Machine-learning estimates, not calculations

Compound, Theory, Remark, Work of separation per unit area [J/m2]
orthorhombic CaTi2O4(010)/hexagonal Hf(10-10) interface, surrogate r²SCAN+rVV10, -, 3.4
hexagonal NdGa2(10-11)/orthorhombic SrHfO3(001) interface, surrogate r²SCAN+rVV10, this method failed a lab check: work of separation, 1.7
orthorhombic CuTe(001)/tetragonal HfH2(101) interface, surrogate r²SCAN+rVV10, -, 0.9
CrB-type NiB(010)/B2 TiRe(100) interface, surrogate r²SCAN+rVV10, -, 4.4